Machine-learning estimates, not calculations

compound & functional & remark & result \\
\hline
bcc Cr (100)/cubic MnS (100) & estimated r²SCAN+rVV10 & this method failed a lab check: work of separation & work of separation per unit area 1.6 J m-2 \\
Fd-3m Ge(111) on P63/mmc MoSe2(0001) & estimated r²SCAN+rVV10 & - & work of separation per unit area 0.45 J m-2 \\
P-6m2 ZrTe(10-11) on I-42d CdSnAs2(110) & estimated r²SCAN+rVV10 & this method failed a lab check: work of separation & work of separation per unit area 1.68 J m-2 \\
Td-WTe$_{2}$ (001)/orthorhombic Si$_{2}$N$_{2}$O (100) & estimated r²SCAN+rVV10 & this method failed a lab check: work of separation & work of separation per unit area 0.35 J m-2 \\
TiSi$_{2}$ (010) (Cmcm)/hexagonal Ru (10-11) & estimated r²SCAN+rVV10 & - & work of separation per unit area 5.52 J m-2 \\
hexagonal Dy (0001)/monoclinic LaTaO$_{4}$ (001) & estimated r²SCAN+rVV10 & this method failed a lab check: work of separation & work of separation per unit area 1.64 J m-2 \\
film of Ag (001) on Ta$_{2}$Si (101) & estimated r²SCAN+rVV10 & this method has passed no lab check, and failed one on pairs that react & interface separation energy 2.49 J m-2 \\
tetragonal CoGa$_{3}$ (100)/cubic LaP (100) & estimated r²SCAN+rVV10 & this method failed a lab check: work of separation & work of separation per unit area 1.66 J m-2 \\
P3121 IrGe4(10-11) on Fm-3m Co2FeAl(110) & estimated r²SCAN+rVV10 & - & work of separation per unit area 2.73 J m-2 \\
Im-3m K(110) on R-3 Mo3Te4(10-11) & estimated r²SCAN+rVV10 & - & work of separation per unit area 1.17 J m-2 \\
tetragonal NbAs (103)/fcc Au (100) & estimated r²SCAN+rVV10 & - & work of separation per unit area 1.99 J m-2 \\
rutile IrO$_{2}$ (100)/hexagonal Ru$_{2}$B$_{3}$ (10-10) & estimated r²SCAN+rVV10 & - & work of separation per unit area 3.6 J m-2 \\
orthorhombic Nb$_{2}$B$_{3}$ (111)/tetragonal TiAl$_{3}$ (101) & estimated r²SCAN+rVV10 & - & work of separation per unit area 3.54 J m-2 \\
Pm-3m NiAl(110) on P-4m2 AlGaAs2(112) [zincblende (110)] & estimated r²SCAN+rVV10 & this method failed a lab check: work of separation & work of separation per unit area 1.5 J m-2 \\
Fm-3m SrO(100) on P42/nmc ZrO2(101) & estimated r²SCAN+rVV10 & - & work of separation per unit area 0.72 J m-2 \\
tetragonal Y$_{2}$BiO$_{2}$ (001)/rhombohedral MoB$_{2}$ (10-14) & estimated r²SCAN+rVV10 & - & work of separation per unit area 2.52 J m-2 \\
monoclinic Co$_{2}$Al$_{9}$ (101)/hexagonal NbB$_{2}$ (0001) & estimated r²SCAN+rVV10 & - & work of separation per unit area 4.57 J m-2 \\
CuAu(101) on AlN(11−20) (wurtzite structure) & estimated r²SCAN+rVV10 & this method failed its lab check & interface separation energy 1.75 J m-2 \\
P6/mmm YSi2(11-20) on P63/mmc Mg(10-10) & estimated r²SCAN+rVV10 & - & work of separation per unit area 1.26 J m-2 \\
hexagonal Hf (0001)/orthorhombic PtGe$_{2}$ (110) & estimated r²SCAN+rVV10 & - & work of separation per unit area 3.41 J m-2 \\
P63/mcm Zr5Al3C(10-11) on R-3m RbNdS2(10-14) & estimated r²SCAN+rVV10 & this method failed a lab check: work of separation & work of separation per unit area 1.24 J m-2 \\
η′-Cu$_{6}$Sn$_{5}$ (001)/orthorhombic MgGeN$_{2}$ (010) & estimated r²SCAN+rVV10 & this method failed a lab check: work of separation & work of separation per unit area 1.36 J m-2 \\
cubic Ta$_{3}$Al$_{2}$C (100)/tetragonal WB (001) & estimated r²SCAN+rVV10 & - & work of separation per unit area 4.34 J m-2 \\
tetragonal Si$_{3}$Ge (112) [diamond structure (110)]/orthorhombic BaSiN$_{2}$ (010) & estimated r²SCAN+rVV10 & - & work of separation per unit area 0.63 J m-2 \\
hexagonal Pt$_{2}$Si$_{3}$ (0001)/hexagonal TaS$_{2}$ (0001) & estimated r²SCAN+rVV10 & - & work of separation per unit area 1.26 J m-2 \\
trigonal CaCd$_{2}$P$_{2}$ (0001)/rhombohedral RbLuO$_{2}$ (10-14) & estimated r²SCAN+rVV10 & - & work of separation per unit area 0.69 J m-2 \\
α-Al (100)/cubic Li$_{2}$Te (110) & estimated r²SCAN+rVV10 & this method failed a lab check: work of separation & work of separation per unit area 0.43 J m-2 \\
cubic Ni$_{3}$Ge (111)/cubic AlSb (111)B & estimated r²SCAN+rVV10 & this method failed a lab check: work of separation & work of separation per unit area 2.12 J m-2 \\
tetragonal Ni$_{2}$B (211)/α2-Ti$_{3}$Al (10-10) & estimated r²SCAN+rVV10 & - & work of separation per unit area 4.78 J m-2 \\
rhombohedral Ti$_{5}$Al$_{2}$C$_{3}$ (0001)/orthorhombic Cu$_{3}$Sn (021) & estimated r²SCAN+rVV10 & - & work of separation per unit area 3.49 J m-2 \\
TiN(001) on LiCl(001) (rock salt structure) & estimated r²SCAN+rVV10 & this method failed a lab check: a work of adhesion's change between two substrates & interface separation energy 0.4 J m-2 \\
tetragonal CdSnAs$_{2}$ (110)/cubic BN (110) & estimated r²SCAN+rVV10 & - & work of separation per unit area 0.45 J m-2 \\